Q: What does ML-DFT-r2SCAN give for carbon in rhodium at 650 K?
A: The ΔG_seg (bulk → GB) is -0.75 eV.

Q: What does ML-DFT-r2SCAN give for vanadium in aluminum at 900 K?
A: The ΔG_seg (bulk → GB) is -0.21 eV.

Q: What does ML-DFT-r2SCAN give for Mo in Ni at 750 K?
A: The ΔG_seg (bulk → GB) is -0.28 eV.

Task: estimate the ML-DFT-r2SCAN result for boron in cobalt at 600 K.
Answer: ΔG_seg (bulk → GB) -1.46 eV

Task: estimate the ML-DFT-r2SCAN result for bismuth in copper at 800 K.
Answer: ΔG_seg (bulk → GB) -1.01 eV

Task: estimate the ML-DFT-r2SCAN result for osmium in molybdenum at 600 K.
Answer: ΔG_seg (bulk → GB) -0.90 eV

Task: estimate the ML-DFT-r2SCAN result for sodium in iridium at 500 K.
Answer: ΔG_seg (bulk → GB) -0.96 eV

Task: estimate the ML-DFT-r2SCAN result for titanium in nickel at 600 K.
Answer: ΔG_seg (bulk → GB) -0.40 eV

Task: estimate the ML-DFT-r2SCAN result for sodium in aluminum at 500 K.
Answer: ΔG_seg (bulk → GB) -0.82 eV

Q: What does ML-DFT-r2SCAN give for nickel in rhodium at 550 K?
A: The ΔG_seg (bulk → GB) is -0.20 eV.

Task: estimate the ML-DFT-r2SCAN result for La in Co at 750 K.
Answer: ΔG_seg (bulk → GB) -1.97 eV

Q: What does ML-DFT-r2SCAN give for boron in tantalum at 500 K?
A: The ΔG_seg (bulk → GB) is -2.65 eV.

Q: What does ML-DFT-r2SCAN give for selenium in titanium at 450 K?
A: The ΔG_seg (bulk → GB) is -0.60 eV.

Q: What does ML-DFT-r2SCAN give for gold in nickel at 450 K?
A: The ΔG_seg (bulk → GB) is -0.62 eV.

Task: estimate the ML-DFT-r2SCAN result for phosphorus in palladium at 600 K.
Answer: ΔG_seg (bulk → GB) -1.29 eV

Task: estimate the ML-DFT-r2SCAN result for gallium in rhodium at 600 K.
Answer: ΔG_seg (bulk → GB) -0.33 eV

Task: estimate the ML-DFT-r2SCAN result for magnesium in tungsten at 450 K.
Answer: ΔG_seg (bulk → GB) -0.82 eV

Task: estimate the ML-DFT-r2SCAN result for rhodium in copper at 900 K.
Answer: ΔG_seg (bulk → GB) -0.13 eV

Q: What does ML-DFT-r2SCAN give for scandium in titanium at 600 K?
A: The ΔG_seg (bulk → GB) is -0.11 eV.

Q: What does ML-DFT-r2SCAN give for thallium in palladium at 650 K?
A: The ΔG_seg (bulk → GB) is -0.27 eV.

Task: estimate the ML-DFT-r2SCAN result for fluorine in aluminum at 400 K.
Answer: ΔG_seg (bulk → GB) -0.79 eV

Task: estimate the ML-DFT-r2SCAN result for Pb in Ir at 500 K.
Answer: ΔG_seg (bulk → GB) -1.32 eV

Q: What does ML-DFT-r2SCAN give for chlorine in molybdenum at 800 K?
A: The ΔG_seg (bulk → GB) is -2.21 eV.

Task: estimate the ML-DFT-r2SCAN result for Te in Cu at 500 K.
Answer: ΔG_seg (bulk → GB) -0.96 eV